Machine-learning estimates, not calculations

BN, Pt_i, q = +2, zinc-blende
functional: ML-estimated HSE06
migration barrier: 2.52 eV

WSe2 (P63/mmc), interstitial Cd diffusion, bulk 2H, charge +2
functional: ML-r2SCAN
long-range migration barrier: 0.93 eV